ML estimates (not simulated directly):

Within ML-r2SCAN, orthorhombic CsBF4 (Pnma) is found to have a first-order pressure coefficient of the electronic gap of 203 meV/GPa.

Within ML-r2SCAN, triclinic Gd3Y2Ga5O15 (P-1) is found to have a first-order pressure coefficient of the electronic gap of 35 meV/GPa.

Within ML-r²SCAN+rVV10, Be18H14Cl4S2O6 (P-1) is found to have a first-order pressure coefficient of the electronic gap of -32 meV/GPa.

tetragonal BaAgTeF (P4/nmm) was studied in ML-r2SCAN, where its first-order pressure coefficient of the electronic gap equals 58 meV/GPa.

Within ML-r²SCAN+rVV10, monoclinic Bi4MnS7 (C2/m) is found to have a first-order pressure coefficient of the electronic gap of -32 meV/GPa.

orthorhombic Tl2MnSe2 (Ibam) was studied in ML-r²SCAN+rVV10, where its first-order pressure coefficient of the electronic gap equals -74 meV/GPa.

Within ML-r²SCAN+rVV10, tetragonal ordered CaSe0.5S0.5 (I41/amd) is found to have a first-order pressure coefficient of the electronic gap of -41 meV/GPa.

monoclinic MnP4 (P21/c) was studied in ML-r2SCAN, where its first-order pressure coefficient of the electronic gap equals 1 meV/GPa.

Within ML-r2SCAN, triclinic Nd2MoIn2O9 (P-1) (remark: 4f levels left out) is found to have a first-order pressure coefficient of the electronic gap of -10 meV/GPa.

Sr2CaGa2As4 (C2/m) was studied in ML-r²SCAN+rVV10, where its first-order pressure coefficient of the electronic gap equals -26 meV/GPa.

Within ML-r²SCAN+U, cubic Ho2Pt2O7 (Fd-3m) (remark: 4f levels left out) is found to have a first-order pressure coefficient of the electronic gap of 15 meV/GPa.

Within ML-r2SCAN, monoclinic GaAsF (P21) is found to have a first-order pressure coefficient of the electronic gap of 20 meV/GPa.

Within ML-r²SCAN+rVV10, SrYCuTe2S (Cmcm) is found to have a first-order pressure coefficient of the electronic gap of -52 meV/GPa.

Within ML-r2SCAN, orthorhombic Ag4SnPd4F16 (P21212) is found to have a first-order pressure coefficient of the electronic gap of -21 meV/GPa.

monoclinic Ba2AlZn2B3O10 (P21/c) was studied in ML-r2SCAN, where its first-order pressure coefficient of the electronic gap equals 53 meV/GPa.

Within ML-r²SCAN+rVV10, orthorhombic LiInSeS (I212121) is found to have a first-order pressure coefficient of the electronic gap of 53 meV/GPa.

rhombohedral BiCr3(BO3)4 (R32) was studied in ML-r²SCAN+U, where its first-order pressure coefficient of the electronic gap equals 18 meV/GPa.

Within ML-r2SCAN, double perovskite Sr2HoSbO6 (remark: 4f levels left out) is found to have a first-order pressure coefficient of the electronic gap of 66 meV/GPa.

tetragonal K4HfS4 (P42/nmc) was studied in ML-r²SCAN+rVV10, where its first-order pressure coefficient of the electronic gap equals 92 meV/GPa.

Within ML-r²SCAN+U, BaPtWO6 (P2) is found to have a first-order pressure coefficient of the electronic gap of 7 meV/GPa.

Within ML-r²SCAN+U, monoclinic PbSnZrO5 (C2/c) is found to have a first-order pressure coefficient of the electronic gap of 13 meV/GPa.

Within ML-r2SCAN, orthorhombic YAl3C3 (Pbca) is found to have a first-order pressure coefficient of the electronic gap of -9 meV/GPa.

orthorhombic Sn2(AsF4)F3 (Pnma) was studied in ML-r²SCAN+rVV10, where its first-order pressure coefficient of the electronic gap equals -99 meV/GPa.

Within ML-r2SCAN, monoclinic Sr3TaTiNb3O15 (Pc) is found to have a first-order pressure coefficient of the electronic gap of 11 meV/GPa.